ZrTe$_{2}$–1L ZrNCl interface by ML-r2SCAN+rVV10 → unrelaxed work of adhesion 0.21 J m⁻²
TaN(100)–1L MoSi$_{2}$N$_{4}$ interface by ML-r2SCAN+rVV10 → unrelaxed work of adhesion 0.85 J m⁻²
Cu(111)–1L MoSi$_{2}$N$_{4}$ interface by ML-r2SCAN+rVV10 → unrelaxed work of adhesion 0.44 J m⁻²
Sn(100)–1L PdSe$_{2}$ interface by ML-r2SCAN+rVV10 → unrelaxed work of adhesion 0.55 J m⁻²
monolayer HfSe2 on NiSi2(111) by ML-r2SCAN+rVV10 → unrelaxed work of adhesion 0.58 J m⁻²
Ta$_{2}$Se–1L MoS$_{2}$ interface by ML-r2SCAN+rVV10 → unrelaxed work of adhesion 0.35 J m⁻²
Bi(01$\bar{1}$2)–1L SnS$_{2}$ interface by ML-r2SCAN+rVV10 → unrelaxed work of adhesion 0.34 J m⁻²
monolayer SnS2 on TaSe2 by ML-r2SCAN+rVV10 → unrelaxed work of adhesion 0.24 J m⁻²
monolayer Bi2Te3 on Au(100) by ML-r2SCAN+rVV10 → unrelaxed work of adhesion 0.86 J m⁻²
TiSe$_{2}$–1L WS$_{2}$ interface by ML-r2SCAN+rVV10 → unrelaxed work of adhesion 0.28 J m⁻²
Ru(0001)–1L Bi$_{2}$Se$_{3}$ interface by ML-r2SCAN+rVV10 → unrelaxed work of adhesion 2.11 J m⁻²
Zn(0001)–1L SnS interface by ML-r2SCAN+rVV10 → unrelaxed work of adhesion 0.54 J m⁻²
Ir(100)–1L BiOCl interface by ML-r2SCAN+rVV10 → unrelaxed work of adhesion 0.69 J m⁻²
Nb$_{2}$CS$_{2}$–1L MoSSe (Se side down) interface by ML-r2SCAN+rVV10 → unrelaxed work of adhesion 0.36 J m⁻²
TiSe$_{2}$–1L WSe$_{2}$ interface by ML-r2SCAN+rVV10 → unrelaxed work of adhesion 0.29 J m⁻²
monolayer PbI2 on Ti3C2Cl2 by ML-r2SCAN+rVV10 → unrelaxed work of adhesion 0.19 J m⁻²
monolayer HfSe2 on Hf(10-10) by ML-r2SCAN+rVV10 → unrelaxed work of adhesion 1.98 J m⁻²
IrTe$_{2}$–1L MoSSe (Se side down) interface by ML-r2SCAN+rVV10 → unrelaxed work of adhesion 0.32 J m⁻²
monolayer ZrNCl on RuAl(110) by ML-r2SCAN+rVV10 → unrelaxed work of adhesion 0.37 J m⁻²
Rh(100)–1L PdSe$_{2}$ interface by ML-r2SCAN+rVV10 → unrelaxed work of adhesion 3.09 J m⁻²
monolayer GaTe on Ta(110) by ML-r2SCAN+rVV10 → unrelaxed work of adhesion 1.58 J m⁻²
TiC(100)–1L BiOI interface by ML-r2SCAN+rVV10 → unrelaxed work of adhesion 0.33 J m⁻²
Td-MoTe$_{2}$–1L ZrSe$_{2}$ interface by ML-r2SCAN+rVV10 → unrelaxed work of adhesion 0.27 J m⁻²
Ag(110)–1L SnSe interface by ML-r2SCAN+rVV10 → unrelaxed work of adhesion 0.95 J m⁻²